Provenance: each value below was estimated by a machine-learned model emulating the named method, and none was calculated or measured. Some random noise has been added.

We report the estimated r2SCAN dopant segregation energy (positive if the dopant prefers the semiconductor interior to every interface site) for Sb occupying one Si site in the interfacial region of Mg (hcp)/Si (001) (remark: an idealized interface) as -1.0 eV.
Density functional theory with estimated HSE06 puts the binding energy (positive means attraction) for neutral defects for vanadium replacing Ge paired with Mn replacing Si in zinc-blende GeSi (chemically ordered alloy) at 3.0 eV.
The short answer is that the estimated HSE06 pair binding energy for neutral pair from neutral constituents (positive = bound) for Al on Zn's site next to H on Se's site in zinc-blende ZnSe (F-43m) is 1.4 eV.
The value we adopt for the estimated r2SCAN dopant segregation energy (best interface site relative to the semiconductor interior, negative if the interface is preferred) of the vanadium interstitial at the interface of Si (110) with an overlayer of TiAl2 (remark: an idealized interface) is -2.3 eV.
The dopant segregation energy obtained with estimated r2SCAN for the Pt_i defect at the plane of contact between ErBi (relaxed from COD 1539423) and Si (110) (remark: an idealized interface) is about -2.6 eV.
Estimated r²SCAN+rVV10 | Mo (110)/Ti-terminated PbTiO3 (100) with 6.1 atoms/nm² of C between film and substrate (remark: this method failed a lab check: a work of adhesion's change between two substrates) | interfacial work of separation (both surfaces relaxed, impurity retained by the one that binds it more strongly) | 1.24 J m-2
The predicted E_bind (neutral defects, energy released on pairing) for the Nb–N complex (Nb_Ge–N_i) in zinc-blende SiGe (F-43m, No. 216, an ordered alloy), using estimated HSE06, is 2.68 eV.
This section concerns the Co (0001)/tetragonal zirconia-type HfO2 (001) interface after the addition of 9.4 atoms/nm² of N (remark: not checked against measurements), whose relaxed film-substrate work of separation in estimated r2SCAN is 0.50 J m-2.
Estimated r²SCAN+rVV10 predicts the work of separation (relaxed, with the impurity staying on whichever surface gives the lower energy) for In (101) on B-terminated VB2 (0001) with Ti impurities at 7.2e14 cm⁻² trapped beneath the film (remark: this method has passed no lab check, and failed one on pairs that react) to be 2.8 J m-2.
Evaluating the complex binding energy (positive if bound) for neutral defects for interstitial B next to interstitial O in zinc-blende SiGe (F-43m, an ordered alloy) with estimated HSE06 gives about 1.75 eV.
